We take the ML-estimated heat of formation of RbCl0.92Br0.08 to be -2.2 eV/atom.